Surrogate-model predictions for known or invented materials

Formula & Symmetry & Method & Optical index n \\
\hline
W4Al2CaO12 & No. 2 & ML-HSE & 2.28 \\